Estimated by a model fitted to DFT

Crystal & Theory & Interface separation energy [J/m^2] \\
\hline
rhodium monotelluride (10-10) on a pentaniobium trisilicide (110) substrate & ML-r²SCAN+rVV10 & 2.75 \\